Approximate values: calculated results with some random noise added.

Within the approximate DFT (r2SCAN) approximation, the transition level above valence band (+4/+3) for Si on Y's site next to Si on Y's site in cubic Y2O3 (Ia-3) (remark: the host may rearrange around Si_Y–Si_Y(+4)) takes the value -0.51 eV.
Based on approximate hybrid DFT (HSE06), the transition level above valence band (0/-1) for Li on Be's site next to a vacancy of Be in wurtzite BeO (P63mc) (remark: Li_Be–v_Be can rearrange into a lower defect) is estimated at about 1.6 eV.
For F on O's site next to interstitial H in wurtzite BeO (P63mc), the approximate DFT (r2SCAN) transition level above valence band (0/-2) is about 7.9 eV.
The approximate PBE0 prediction for the transition level above valence band (-1/-2) of the Sn(Hf)–Ta(Hf) complex in baddeleyite-type HfO₂ (remark: some electrons of Sn_Hf–Ta_Hf(-2) may be the host's own) is about 5.4 eV.
For reference, the approximate PBE0 transition level above valence band (+2/+1) for the Al(La)–Zr(La) complex in hexagonal La₂O₃ (P-3m1, trigonal) (remark: the host may rearrange around Al_La–Zr_La(+2)) is about 0.53 eV.
Going by approximate PBE0, the transition level above valence band (0/-1) for Sc on Hf's site next to interstitial F in monoclinic HfO2 (P21/c) (remark: Sc_Hf–F_i(0) can rearrange into a lower defect; the host may rearrange around Sc_Hf–F_i(0); the host may rearrange around Sc_Hf–F_i(-1); Sc_Hf–F_i can rearrange into a lower defect) should be about 1.03 eV.
The transition level above valence band (-1/-2) for Ga on Al's site next to a vacancy of Al in θ-Al2O3 (C2/m), according to approximate DFT (r2SCAN), is 0.82 eV.
Going by approximate DFT (r2SCAN), the transition level above valence band (0/-1) for the Lu(Hf)–Liᵢ complex in monoclinic HfO₂ (remark: some electrons of Lu_Hf–Li_i(-1) may be the host's own) should be about 4.67 eV.
If approximate hybrid DFT (HSE06) is used for S on O's site next to interstitial K in alpha-quartz SiO2 (P3221) (remark: S_O–K_i(+2) is lower with its parts further apart; S_O–K_i(+1) is lower with its parts further apart), the resulting transition level above valence band (+2/+1) is about 0.3 eV.
The approximate PBE0 prediction for the transition level above valence band (+2/+1) of the Al(Y)–F(O) complex in bixbyite Y₂O₃ is about 1.20 eV.
We consider the Ga(Al)–V(O) complex in θ-Al₂O₃ (C2/m, monoclinic), for which the approximate PBE0 transition level above valence band (-1/-2) is about 6.6 eV.
Approximate PBE0 transition level above valence band (0/-2) for the Al(Hf)–La(Hf) complex in ordered Hf₀.₅Zr₀.₅O₂ (Pc, monoclinic, an ordered alloy) (remark: the host may rearrange around Al_Hf–La_Hf(0)): about 2.13 eV.
Turning to the F(O)–Y(Hf) complex in monoclinic HfO₂ (P2₁/c, monoclinic), the approximate DFT (r2SCAN) transition level above valence band (0/-1) amounts to about 4.65 eV.
